Machine-learning estimates, not calculations

We ran ML-estimated r2SCAN+rVV10 on Cu(110) on top of Ir$_{2}$Si(010) and found that its work of separation is 3.62 J/m².

We ran ML-estimated r2SCAN+rVV10 on cubic C(100) on top of SiS$_{2}$(010) and found that its work of separation is 1.51 J/m².

We ran ML-estimated r2SCAN+rVV10 on Ba(110) on Ni2Si(101) (Co2Si structure) (remark: this method has passed no lab check, and failed one on pairs that react) and found that its work of separation is 2.19 J/m².

We ran ML-estimated r2SCAN+rVV10 on Re(10$\bar{1}$0) on top of CsF(100) (remark: this method failed a lab check: work of separation) and found that its work of separation is 0.55 J/m².

We ran ML-estimated r2SCAN+rVV10 on the Ag2BaSnSe4(001) [I222]/Zn3Mo2O9(001) [P2_1/m] interface and found that its work of separation is 1.12 J/m².

When WC(10$\bar{1}$0) on top of Hf$_{3}$Te$_{2}$(001) is calculated with ML-estimated r2SCAN+rVV10, the work of separation is 0.58 J/m².

When BeTe(110) on top of Pb$_{2}$ZrTiO$_{6}$(100) [perovskite (110)] is calculated with ML-estimated r2SCAN+rVV10, the work of separation is 1.61 J/m².

We ran ML-estimated r2SCAN+rVV10 on a Ni(001) coating on V-terminated SrVO$_{3}$(001) (cubic perovskite structure) (remark: this method has passed no lab check, and failed one on pairs that react) and found that its work of separation is 2.25 J/m².

We ran ML-estimated r2SCAN+rVV10 on CaS(100) on top of Cu$_{3}$TaS$_{4}$(100) and found that its work of separation is 0.9 J/m².

When As(0001) on top of tetragonal MoO$_{2}$(101) is calculated with ML-estimated r2SCAN+rVV10, the work of separation is 0.76 J/m².

When TaSb$_{2}$(10$\bar{1}$) on top of Ir(110) is calculated with ML-estimated r2SCAN+rVV10, the work of separation is 3.4 J/m².

We ran ML-estimated r2SCAN+rVV10 on HgF$_{2}$(100) on top of Cu$_{2}$ZnSnS$_{4}$(001) and found that its work of separation is 1.18 J/m².

We ran ML-estimated r2SCAN+rVV10 on ZnSe(111)A on top of SrMg$_{2}$As$_{2}$(0001) and found that its work of separation is 0.73 J/m².

We ran ML-estimated r2SCAN+rVV10 on Mn$_{2}$Au(001) on top of CuGaS$_{2}$(103) (remark: this method failed a lab check: work of separation) and found that its work of separation is 2.19 J/m².

We ran ML-estimated r2SCAN+rVV10 on Mo$_{3}$Si(100) on top of Sc$_{2}$Te$_{3}$(001) (remark: this method failed a lab check: work of separation) and found that its work of separation is 1.67 J/m².

When NiAl(110) on top of Sn(100) is calculated with ML-estimated r2SCAN+rVV10, the work of separation is 1.61 J/m².

When Imm2 Cu2SnTe3(101) on Fm-3m ZrO2(111) is calculated with ML-estimated r2SCAN+rVV10 (remark: this method failed a lab check: work of separation), the work of separation is 0.52 J/m².

We ran ML-estimated r2SCAN+rVV10 on Ti$_{2}$GaC(10$\bar{1}$0) on top of Ti$_{2}$N(110) and found that its work of separation is 3.58 J/m².

We ran ML-estimated r2SCAN+rVV10 on PdTe(10$\bar{1}$0) on top of Sr$_{3}$GeO(100) (remark: this method failed a lab check: work of separation) and found that its work of separation is 1.52 J/m².

We ran ML-estimated r2SCAN+rVV10 on WSi$_{2}$(001) on top of NiSi(011) and found that its work of separation is 3.29 J/m².

We ran ML-estimated r2SCAN+rVV10 on α-W(110) on top of CaZnF$_{4}$(001) (remark: this method failed a lab check: work of separation) and found that its work of separation is 1.15 J/m².

We ran ML-estimated r2SCAN+rVV10 on Ni(110) on top of Cu$_{3}$Au(111) and found that its work of separation is 3.28 J/m².

When Fd-3m LaMg2(100) on P42/mnm TiO2(100) is calculated with ML-estimated r2SCAN+rVV10 (remark: this method failed a lab check: work of separation), the work of separation is 2.43 J/m².

When KrF$_{2}$(112) on top of LaSeF(10$\bar{1}$2) is calculated with ML-estimated r2SCAN+rVV10, the work of separation is 1.89 J/m².